ML-r²SCAN+rVV10 predicts that glassy Al<sub>23.4</sub>Sr<sub>11.9</sub>Zn<sub>8.8</sub>O<sub>55.8</sub> (remark: a learned potential made the glass) has a ρ of 3.84 g/cm³. ML-r2SCAN meta-GGA gives amorphous Mo50Te39B11 (remark: a learned potential made the glass) a ρ of 7.24 g/cm³. ML-r²SCAN+rVV10 gives glassy Nb<sub>13.1</sub>Hf<sub>9.3</sub>Ti<sub>8.7</sub>O<sub>68.8</sub> (remark: a learned potential made the glass) a ρ of 5.68 g/cm³. ML-r²SCAN+rVV10 gives glassy Y<sub>32</sub>La<sub>8</sub>O<sub>60</sub> (remark: a learned potential made the glass) a ρ of 5.31 g/cm³. ML-r²SCAN+rVV10 predicts that glassy barium-germanium-selenium (39 at.% Ba, 25 at.% Ge and 36 at.% Se) (remark: a learned potential made the glass) has a ρ of 5.05 g/cm³. ML-r²SCAN+rVV10 predicts that glassy Ge<sub>20.1</sub>Y<sub>11.2</sub>Ca<sub>5.9</sub>O<sub>62.8</sub> (remark: a learned potential made the glass) has a ρ of 4.53 g/cm³. ML-r²SCAN+rVV10 predicts that amorphous Ta71Bi12W11Al6 oxide (remark: a learned potential made the glass) has a ρ of 7.21 g/cm³. ML-r²SCAN+rVV10 gives amorphous Al87Cu13 oxide (remark: a learned potential made the glass) a ρ of 3.43 g/cm³. ML-r²SCAN+rVV10 gives glassy tin-indium-antimony-selenium (23 at.% Sn, 13 at.% In, 6 at.% Sb and 58 at.% Se) (remark: a learned potential made the glass) a ρ of 5.45 g/cm³. ML-r²SCAN+rVV10 gives glassy In<sub>21.5</sub>Zn<sub>18</sub>Si<sub>3.4</sub>O<sub>57.1</sub> (remark: a learned potential made the glass) a ρ of 6.07 g/cm³. ML-r²SCAN+rVV10 predicts that glassy antimony-selenium-sulfur (15 at.% Sb, 80 at.% Se and 5 at.% S) (remark: a learned potential made the glass) has a ρ of 4.51 g/cm³. ML-r²SCAN+rVV10 gives glassy Hf<sub>21.4</sub>Ge<sub>9.1</sub>Zr<sub>7</sub>Mg<sub>3.7</sub>O<sub>18.8</sub>N<sub>40</sub> (remark: a learned potential made the glass) a ρ of 7.83 g/cm³.